monoclinic Cu$_{2}$HgAl$_{2}$S$_{5}$ (copper mercury aluminum sulfide) [C2] by ML-r²SCAN → bulk modulus 80 GPa
orthorhombic MgSrO$_{2}$ (magnesium strontium oxide) [Pmc2$_{1}$], magnesium vacancy diffusion, ion charge: 2, path: the easiest by ML-HSE06 on a learned potential's paths → migration barrier 1.63 eV
amorphous Ge$_{0.47}$Nb$_{0.46}$Ti$_{0.07}$O$_{x}$ by ML-r²SCAN+rVV10 (remark: a learned potential made the glass) → Young's modulus E 57 GPa
hexagonal URhGe (uranium rhodium germanide) [P-62m], (11-21) surface by ML-RPBE → adsorption energy of atomic hydrogen at the GGA-RPBE level -0.46 eV
tetragonal Sn [I4$_{1}$/amd], dilute Co impurity by ML-r²SCAN → enthalpy of solution from the pure element 1.30 eV
bilayer TaNi2Se3 by ML-r²SCAN+rVV10 (remark: this method failed a lab check) → work of separation 0.343 J m⁻²
R-3m PdCoO2(01-12) on Fm-3m Cu(100) by ML-r²SCAN+rVV10 (remark: this method failed a lab check) → work of separation 2.21 J m⁻²
R-3m NaTmS2(0001) on I-43m Ca4Al6O13(100) by ML-r²SCAN+rVV10 (remark: this method failed a lab check) → work of separation 1.14 J m⁻²